# Predictions of a model fitted to DFT for known or invented materials (not simulated directly)

ML-r2SCAN meta-GGA gives TlBaYSi3O9 in P-1 an estimated hydrostatic deformation potential of the lowest direct gap (dE/d ln V) of -1.00 eV.

ML-r²SCAN+rVV10 predicts that triclinic K3S4Sb in P-1, no. 2 has an estimated hydrostatic deformation potential of the lowest direct gap (dE/d ln V) of -0.48 eV.

ML-r²SCAN+rVV10 predicts that ZrMn3SiTe2S5 in Cm has an estimated hydrostatic deformation potential of the lowest direct gap (dE/d ln V) of 2.54 eV.

ML-r²SCAN+U gives rhombohedral CoInO4 in R3, no. 146 an estimated hydrostatic deformation potential of the lowest direct gap (dE/d ln V) of 0.76 eV.

ML-r2SCAN meta-GGA gives triclinic CsMo3O10Rb in P-1, no. 2 an estimated hydrostatic deformation potential of the lowest direct gap (dE/d ln V) of 0.13 eV.

ML-r²SCAN+rVV10 gives monoclinic AlHfS7Sm2Tl in C2, no. 5 (remark: 4f levels left out) an estimated hydrostatic deformation potential of the lowest direct gap (dE/d ln V) of 3.20 eV.

ML-r2SCAN meta-GGA predicts that Ba3LaY2MoO9F3 in I4/mmm has an estimated hydrostatic deformation potential of the lowest direct gap (dE/d ln V) of 0.45 eV.

ML-r²SCAN+U gives InHoO3 in R-3 (remark: 4f levels left out) an estimated hydrostatic deformation potential of the lowest direct gap (dE/d ln V) of -5.91 eV.

ML-r²SCAN+rVV10 gives monoclinic N3O9Pr in P2_1/c, no. 14 (remark: 4f levels left out) an estimated hydrostatic deformation potential of the lowest direct gap (dE/d ln V) of -0.14 eV.

ML-r2SCAN meta-GGA predicts that triclinic CsGaO8P2Zn in P-1, no. 2 has an estimated hydrostatic deformation potential of the lowest direct gap (dE/d ln V) of -2.71 eV.

ML-r2SCAN meta-GGA gives ZnMnSi2O6 in C2/c an estimated hydrostatic deformation potential of the lowest direct gap (dE/d ln V) of 1.86 eV.

ML-r²SCAN+U predicts that Ra2Li3Ta3Co3WO18 in R-3m has an estimated hydrostatic deformation potential of the lowest direct gap (dE/d ln V) of 1.04 eV.

ML-r2SCAN meta-GGA predicts that monoclinic CeHgOP in Cc, no. 9 has an estimated hydrostatic deformation potential of the lowest direct gap (dE/d ln V) of 3.29 eV.

ML-r2SCAN meta-GGA predicts that triclinic O5Si2Sn in P-1, no. 2 has an estimated hydrostatic deformation potential of the lowest direct gap (dE/d ln V) of 2.43 eV.

ML-r²SCAN+rVV10 gives monoclinic ordered Mg0.5Zn0.5Te in P2_1, no. 4 an estimated hydrostatic deformation potential of the lowest direct gap (dE/d ln V) of -3.48 eV.

ML-r²SCAN+rVV10 predicts that rhombohedral CuK5Sb2 in R-3m, no. 166 has an estimated hydrostatic deformation potential of the lowest direct gap (dE/d ln V) of -3.71 eV.

ML-r²SCAN+rVV10 gives trigonal BaCa2Sb2 in P-3m1, no. 164 an estimated hydrostatic deformation potential of the lowest direct gap (dE/d ln V) of 0.96 eV.

ML-r2SCAN meta-GGA predicts that triclinic CCaCoN2 in P1, no. 1 has an estimated hydrostatic deformation potential of the lowest direct gap (dE/d ln V) of 1.46 eV.

ML-r2SCAN meta-GGA gives orthorhombic Bi2Gd2Mg3O9 in Imm2, no. 44 an estimated hydrostatic deformation potential of the lowest direct gap (dE/d ln V) of 1.69 eV.

ML-r²SCAN+rVV10 predicts that triclinic F10TaV in P-1, no. 2 has an estimated hydrostatic deformation potential of the lowest direct gap (dE/d ln V) of 0.26 eV.

ML-r²SCAN+U predicts that monoclinic C3H9ClN2O2 in P2_1, no. 4 has an estimated hydrostatic deformation potential of the lowest direct gap (dE/d ln V) of -0.19 eV.

ML-r2SCAN meta-GGA gives ZnSc2SnO6 in R3 an estimated hydrostatic deformation potential of the lowest direct gap (dE/d ln V) of -5.22 eV.